Q: What does ML-HSE06 give for a-Mg0.46Si0.38Ta0.16Ox (remark: a learned potential made the glass)?
A: The estimated electronic gap counting tail states is 5.3 eV.

Task: estimate the ML-r2SCAN+D3 result for a-Ga–Ge–Te–Se (27 at.% Ga, 22 at.% Ge, 36 at.% Te and 15 at.% Se) (remark: a learned potential made the glass).
Answer: estimated band gap excluding tail states 1.3 eV

Q: What does ML-r2SCAN give for a-Ta0.55Y0.22La0.14Si0.09Ox (remark: a learned potential made the glass)?
A: The estimated electronic gap counting tail states is 3.9 eV.

Q: What does ML-r2SCAN give for a-Mg0.49Si0.43Sr0.08Ox (remark: a learned potential made the glass)?
A: The estimated electronic gap counting tail states is 4.2 eV.

Q: What does ML-r2SCAN+D3 give for a-Si–As–Sb–Te (15 at.% Si, 21 at.% As, 25 at.% Sb and 39 at.% Te) (remark: a learned potential made the glass)?
A: The estimated band gap excluding tail states is 1.1 eV.

Q: What does ML-HSE06 give for amorphous Si97Al3 oxynitride with 40% N (remark: a learned potential made the glass)?
A: The estimated electronic gap counting tail states is 4.6 eV.

Task: estimate the ML-r2SCAN result for a-Si-Y-Ti-O-N (cation ratio Si:Y:Ti = 77:18:5, N/(N+O) = 0.38) (remark: a learned potential made the glass).
Answer: estimated electronic gap counting tail states 2.5 eV

Task: estimate the ML-r2SCAN result for amorphous Si32Mg30Al28Y10 oxide (remark: a learned potential made the glass).
Answer: estimated electronic gap counting tail states 4.3 eV

Task: estimate the ML-r2SCAN result for a-Si0.72La0.16Ta0.08Mg0.04Ox (remark: a learned potential made the glass).
Answer: estimated electronic gap counting tail states 4.3 eV

Q: What does ML-r2SCAN+D3 give for amorphous Sb57Ge8Se26S9 (remark: a learned potential made the glass)?
A: The estimated band gap excluding tail states is 1.1 eV.

Q: What does ML-HSE06 give for amorphous Ti42Si32Ta26 oxynitride with 8% N (remark: a learned potential made the glass)?
A: The estimated electronic gap counting tail states is 3.7 eV.

Task: estimate the ML-r2SCAN result for a-Si0.72Y0.21Ta0.07Ox (remark: a learned potential made the glass).
Answer: estimated electronic gap counting tail states 4.4 eV

Task: estimate the ML-HSE06 result for a-Ge–As–Te–Se (40 at.% Ge, 22 at.% As, 12 at.% Te and 26 at.% Se) (remark: a learned potential made the glass).
Answer: estimated band gap excluding tail states 1.5 eV

Task: estimate the ML-r2SCAN result for amorphous Sb63Ta37 oxide (remark: a learned potential made the glass).
Answer: estimated electronic gap counting tail states 2.9 eV

Q: What does ML-HSE06 give for a-Ge–Si–Sb–Se (21 at.% Ge, 9 at.% Si, 15 at.% Sb and 55 at.% Se) (remark: a learned potential made the glass)?
A: The estimated band gap excluding tail states is 2.0 eV.

Q: What does ML-r2SCAN+D3 give for a-Ga–Si–As–Se (4 at.% Ga, 14 at.% Si, 18 at.% As and 64 at.% Se) (remark: a learned potential made the glass)?
A: The estimated band gap excluding tail states is 1.9 eV.

Task: estimate the ML-r2SCAN result for a-Si-Al-O-N (cation ratio Si:Al = 70:30, N/(N+O) = 0.33) (remark: a learned potential made the glass).
Answer: estimated electronic gap counting tail states 3.7 eV

Q: What does ML-HSE06 give for amorphous S22Si16Se62 (remark: a learned potential made the glass)?
A: The estimated band gap excluding tail states is 2.7 eV.

Task: estimate the ML-r2SCAN+D3 result for a-As–Te (79 at.% As and 21 at.% Te) (remark: a learned potential made the glass).
Answer: estimated band gap excluding tail states 1.1 eV

Task: estimate the ML-HSE06 result for amorphous Si81Al10Y9 oxynitride with 8% N (remark: a learned potential made the glass).
Answer: estimated electronic gap counting tail states 5.2 eV

Task: estimate the ML-r2SCAN+D3 result for a-Sb–Te–S (7 at.% Sb, 78 at.% Te and 15 at.% S) (remark: a learned potential made the glass).
Answer: estimated band gap excluding tail states 0.9 eV

Q: What does ML-HSE06 give for a-As–Sb–Te–Se (24 at.% As, 38 at.% Sb, 24 at.% Te and 14 at.% Se) (remark: a learned potential made the glass)?
A: The estimated band gap excluding tail states is 1.3 eV.

Q: What does ML-HSE06 give for amorphous As80Ti20 oxynitride with 12% N (remark: a learned potential made the glass)?
A: The estimated electronic gap counting tail states is 3.4 eV.

Q: What does ML-r2SCAN+D3 give for a-Hf–Te–S (28 at.% Hf, 42 at.% Te and 30 at.% S) (remark: a learned potential made the glass)?
A: The estimated band gap excluding tail states is 1.6 eV.